Rough figures, taken from calculations and perturbed at random

h-BN (P6₃/mmc), Al_B–C_N pair by approximate HSE06 => charge-state transition level (0/+1) referenced to the VBM 0.51 eV
4H-SiC, B_C–Mg_Si pair by approximate HSE06 (remark: B_C–Mg_Si can rearrange into a lower defect) => charge-state transition level (−2/−1) referenced to the VBM 1.81 eV
InGaZnO₄ (P2/m), N_O–Fᵢ pair, compositionally ordered alloy by approximate HSE06 (remark: N_O–F_i(+2) can rearrange into a lower defect; N_O–F_i(+1) can rearrange into a lower defect; the host may rearrange around N_O–F_i(+1); N_O–F_i can rearrange into a lower defect) => charge-state transition level (+1/+2) referenced to the VBM 0.43 eV
cubic diamond (C), Si_C–Hᵢ pair by approximate HSE06 (remark: Si_C–H_i(0) is lower with its parts further apart) => charge-state transition level (−1/0) referenced to the VBM 3.41 eV
zinc-blende InP, P_In–S_P pair by approximate HSE06 (remark: at or just beyond a band edge in HSE06) => charge-state transition level (+1/+2) referenced to the VBM -0.4 eV
zircon-type ZrSiO₄, P_Si–V_Si pair by approximate HSE06 (remark: P_Si–v_Si can rearrange into a lower defect) => charge-state transition level (−3/0) referenced to the VBM 3.01 eV
monoclinic ZrO2 (P21/c), Hf on Zr's site next to a vacancy of O by approximate HSE06 => charge-state transition level (−1/0) referenced to the VBM 4.91 eV
wurtzite GaN (P6₃mc), C_Ga–In_Ga pair by approximate HSE06 => charge-state transition level (+1/+2) referenced to the VBM 0.34 eV